Surrogate-model predictions

With ML-estimated r²SCAN+rVV10, we obtain for R-3m Sb(0001) on Pmmn Cu3Sn(021) a work per unit area to separate the interface into two free surfaces of 0.8 J/m^2. Calculations on Pnma NiSi(001)/Pm-3m TmMg(110) with ML-estimated r²SCAN+rVV10 yield a work per unit area to separate the interface into two free surfaces of 3.26 J/m^2. Calculations on P-6m2 WC(10-10)/Pa-3 PtAs2(100) with ML-estimated r²SCAN+rVV10 (remark: this method failed a lab check: work of separation) yield a work per unit area to separate the interface into two free surfaces of 2.17 J/m^2. With ML-estimated r²SCAN+rVV10, we obtain for Pm-3m BaMoO3(100)/I41/amd YSi2(001) a work per unit area to separate the interface into two free surfaces of 2.37 J/m^2. With ML-estimated r²SCAN+rVV10, we obtain for P-3m1 Sm2O2Se(01-11)/Pnma SrCO3(001) a work per unit area to separate the interface into two free surfaces of 0.56 J/m^2. Calculations on Pnma NiGe(001)/Pnma BaCO3(100) with ML-estimated r²SCAN+rVV10 (remark: this method failed a lab check: work of separation) yield a work per unit area to separate the interface into two free surfaces of 0.55 J/m^2. Calculations on I41md NbAs(001)/R-3m SrZrN2(10-14) with ML-estimated r²SCAN+rVV10 (remark: this method failed a lab check: work of separation) yield a work per unit area to separate the interface into two free surfaces of 3.63 J/m^2. Calculations on F-43m VFeSb(110)/Pbcm CaNb2O4(100) with ML-estimated r²SCAN+rVV10 yield a work per unit area to separate the interface into two free surfaces of 1.6 J/m^2. With ML-estimated r²SCAN+rVV10, we obtain for Fm-3m CaS(100) on C2/c NdB3O6(10-1) a work per unit area to separate the interface into two free surfaces of 0.6 J/m^2. Calculations on Pnma SrZnO2(001) on R-3c InF3(01-12) with ML-estimated r²SCAN+rVV10 yield a work per unit area to separate the interface into two free surfaces of 1.96 J/m^2. Calculations on P4/nmm BiOCl(001) on Fm-3m K2Se(111) with ML-estimated r²SCAN+rVV10 yield a work per unit area to separate the interface into two free surfaces of 0.21 J/m^2. Calculations on Pnma Ir2Si(010)/P63/mmc Nb2GaC(0001) with ML-estimated r²SCAN+rVV10 yield a work per unit area to separate the interface into two free surfaces of 5.83 J/m^2.